Machine-learning estimates, not calculations

ML-r2SCAN+rVV10 gives Ru2B3(10-12) with a Be(10-10) overlayer a W_sep of 4.2 J/m².
ML-r2SCAN+rVV10 predicts that Pnnm RuSb2(101) on I4/mmm Sr4As2O(001) has a W_sep of 1.3 J/m².
ML-r2SCAN+rVV10 predicts that an AgMg(110)/TiB(101) stack (remark: this method has passed no lab check, and failed one on pairs that react) has a W_sep of 2.7 J/m².
ML-r2SCAN+rVV10 predicts that Pm-3m TmTl(100) on Pm-3m LaPb3(100) has a W_sep of 2 J/m².
ML-r2SCAN+rVV10 gives Ni2Si(100) with a PtAl(110) overlayer a W_sep of 3.6 J/m².
ML-r2SCAN+rVV10 gives YAlO3(100) with a Gd3NbO7(100) overlayer a W_sep of 2.1 J/m².
ML-r2SCAN+rVV10 predicts that InP(111)B with a Li2Te(111) overlayer has a W_sep of 0.7 J/m².
ML-r2SCAN+rVV10 predicts that ZnAl2Se4(100) with a BaWO4(112) overlayer has a W_sep of 0.4 J/m².
ML-r2SCAN+rVV10 gives Fd-3m MgAl2O4(100) on Pa-3 RuSe2(100) a W_sep of 1.6 J/m².
ML-r2SCAN+rVV10 predicts that LaN(100) with an IrSi(011) overlayer (remark: this method failed a lab check: work of separation) has a W_sep of 2.3 J/m².
ML-r2SCAN+rVV10 gives TiAl(001) with a LaZn5(0001) overlayer a W_sep of 3.7 J/m².
ML-r2SCAN+rVV10 predicts that Ir3Si(001) with a NbSb2(001) overlayer has a W_sep of 4.5 J/m².
ML-r2SCAN+rVV10 gives AlNbO4(110) with an IrO2(110) overlayer (remark: this method failed a lab check: work of separation) a W_sep of 1.5 J/m².
ML-r2SCAN+rVV10 gives Cu2GeTe3(101) with an YH2(111) overlayer a W_sep of 1.3 J/m².
ML-r2SCAN+rVV10 predicts that Cmcm ScGe(001) on C2/c Nb2O5(100) (remark: this method failed a lab check: work of separation) has a W_sep of 1.7 J/m².
ML-r2SCAN+rVV10 predicts that Mo2GaC(0001) with a Ta2B(001) overlayer has a W_sep of 5.8 J/m².
ML-r2SCAN+rVV10 predicts that Fe2B(211) with a ZrSiSe(001) overlayer has a W_sep of 1.2 J/m².
ML-r2SCAN+rVV10 predicts that Pb(100) with a Mo2GaC(0001) overlayer has a W_sep of 2.7 J/m².
ML-r2SCAN+rVV10 predicts that CsPbF3(100) with an IrGe(001) overlayer (remark: this method failed a lab check: work of separation) has a W_sep of 0.7 J/m².
ML-r2SCAN+rVV10 predicts that Mo3Te4(10-11) with a NiAl(110) overlayer has a W_sep of 1.1 J/m².
ML-r2SCAN+rVV10 gives an Ir(001)/CaCO3(10−14) stack (remark: this method failed a lab check: a work of adhesion's change between two substrates) a W_sep of 0.9 J/m².
ML-r2SCAN+rVV10 gives BaNbO3(110) with a ZrC(100) overlayer a W_sep of 1.7 J/m².
ML-r2SCAN+rVV10 predicts that PdCoO2(0001) with an IrGe4(0001) overlayer has a W_sep of 4.1 J/m².
ML-r2SCAN+rVV10 predicts that ZrOS(110) with an AlP(110) overlayer has a W_sep of 1.6 J/m².
ML-r2SCAN+rVV10 predicts that Pt(111) with a RuAl(111) overlayer has a W_sep of 4.7 J/m².
ML-r2SCAN+rVV10 predicts that Cu2CdSnS4(103) with a Sn(101) overlayer (remark: this method failed a lab check: work of separation) has a W_sep of 0.9 J/m².
ML-r2SCAN+rVV10 predicts that CdTe(110) with a CaHCl(001) overlayer has a W_sep of 0.2 J/m².
ML-r2SCAN+rVV10 gives RbAu(100) with a BaZrO3(100) overlayer a W_sep of 0.8 J/m².
ML-r2SCAN+rVV10 gives AlB2(0001) with a HfSiS(001) overlayer a W_sep of 0.8 J/m².
ML-r2SCAN+rVV10 predicts that hexagonal BN(0001) with a Ca4As2O(001) overlayer has a W_sep of 0.3 J/m².
ML-r2SCAN+rVV10 gives Cs2HgO2(101) with a Ca(110) overlayer (remark: this method failed a lab check: work of separation) a W_sep of 0.8 J/m².
ML-r2SCAN+rVV10 gives V(111) with a CaAg(001) overlayer a W_sep of 2.3 J/m².